Output of a DFT surrogate for possibly hypothetical materials

[ML-r²SCAN] δ-K₃AlF₆: CB1–CB2 separation = 2.73 eV
[ML-r²SCAN+rVV10] triclinic TaH₄B₈O₆ (space group #2): CB1–CB2 separation = 0.28 eV
[ML-r²SCAN] honeycomb-ordered Na₃Ni₂SbO₆: CB1–CB2 separation = 2.25 eV
[ML-r²SCAN] monoclinic CsZn₂GaF₈ (space group #14): CB1–CB2 separation = 2.00 eV
[ML-r²SCAN+rVV10] cubic Cs₄K₂GdRhCl₁₂ (space group #225): CB1–CB2 separation = 0.08 eV
[ML-r²SCAN] SrZrN2 (space group R-3m): CB1–CB2 separation = 3.06 eV
[ML-r²SCAN] Cu2MgGa2S5 (space group Cm): CB1–CB2 separation = 0.93 eV
[ML-r²SCAN+rVV10] Sr3YInS6 (space group R-3c): CB1–CB2 separation = 0.17 eV
[ML-r²SCAN+rVV10] orthorhombic K₃PbIrBr₈ (space group #31): CB1–CB2 separation = 0.06 eV
[ML-r²SCAN] orthorhombic SrSnMo₂O₆ (space group #63): CB1–CB2 separation = 0.71 eV
[ML-r²SCAN] triclinic Rb₃Ac₃Ta₃S₃BrO₂₂ (space group #1): CB1–CB2 separation = 0.10 eV
[ML-r²SCAN] SrSO3 (space group Pnma): CB1–CB2 separation = 0.00 eV